formula	space group	theory	minimum principal-axis bare plasma energy ħω_p,min [eV]
C<sub>10</sub>H<sub>4</sub>CuN<sub>2</sub>S<sub>8</sub>	Pnnm	ML-r2SCAN+rVV10	0.2
MoNi<sub>2</sub>Rh	Pnma	ML-DFT-r2SCAN	2.6
Co<sub>4</sub>RuV<sub>5</sub>	P4/mmm	ML-DFT-r2SCAN	2.8
Al<sub>7</sub>HfIr<sub>6</sub>PdZr	Cmmm	ML-DFT-r2SCAN	3.2
As<sub>2</sub>Ni<sub>8</sub>Sn	Immm	ML-DFT-r2SCAN	3.0
HfN<sub>3</sub>YZr	P2<sub>1</sub>/m	ML-DFT-r2SCAN	2.4
Co<sub>3</sub>Ni	I4/mmm	ML-DFT-r2SCAN	7.0
InMgPt<sub>3</sub>	Cm	ML-DFT-r2SCAN	4.0
Cu<sub>4</sub>RhSc	F-43m	ML-DFT-r2SCAN	3.7
AlCr<sub>9</sub>Ga<sub>12</sub>Ge	P6/mmm	ML-DFT-r2SCAN	1.7
Ru<sub>2</sub>SiY	Cmcm	ML-DFT-r2SCAN	2.2
Co<sub>5</sub>Ir<sub>3</sub>	P4/mmm	ML-DFT-r2SCAN	5.1
In<sub>4</sub>PdY	Cmcm	ML-DFT-r2SCAN	3.3
Al<sub>5</sub>Cu<sub>3</sub>La	Cmcm	ML-DFT-r2SCAN	3.0
La<sub>3</sub>Rh<sub>6</sub>Ti<sub>2</sub>	I4/mmm	ML-DFT-r2SCAN	2.7
CoFeRh<sub>2</sub>Sb<sub>4</sub>	P-3m1	ML-DFT-r2SCAN	2.4